Machine-learning estimates, not calculations

At the ML-r2SCAN level, interstitial Pt with charge 0 in TiO2 (anatase) shows a long-range migration barrier of 1.27 eV.
According to surrogate r2SCAN, interstitially diffusing Cr in charge state +2 in 3C-SiC has an energy barrier for diffusion (excluding formation) of 3.18 eV.
According to surrogate HSE06, the interstitial Ru atom with charge +2 in BAs in F-43m (zinc-blende) has a migration barrier of 2.72 eV.
According to ML-predicted HSE06, diffusing Co interstitials with charge +3 in tetragonal ZrO2 has a migration barrier of 2.39 eV.
At the ML-predicted r2SCAN level, interstitial C atoms carrying total charge -2 in CdTe in F-43m (zinc-blende) shows a migration enthalpy of 0.92 eV.
At the ML-r2SCAN level, Cr(i)^0 in ZnTe in F-43m (zinc-blende) shows an activation energy for migration of 0.57 eV.
At the ML-HSE06 level, Ge_Zn bound to a nearest-neighbour Zn vacancy in the 0 charge state in ZnO (wurtzite) shows a diffusion barrier of 1.77 eV.
At the surrogate r2SCAN level, Hf migration by the interstitial mechanism in Al2O3 in R-3c (corundum, charge 0) shows an energy barrier for diffusion (excluding formation) of 2.25 eV.
At the estimated HSE06 level, the Zr interstitial with charge +4 in GaN in P63mc (wurtzite) shows a migration barrier of 1.7 eV.
According to estimated r2SCAN, vacancy-mediated cadmium diffusion in Y2O3 in Ia-3 (bixbyite, on Y's site, paired with a vacancy of Y, charge -4) has a migration barrier of 2.38 eV.
According to estimated r2SCAN, W on interstitial sites in the +4 charge state in HfO2 in P21/c (monoclinic) has a migration energy of 2.67 eV.
According to ML-r2SCAN, the interstitial Pd atom with charge 0 in wurtzite BeO has a migration enthalpy of 0.66 eV.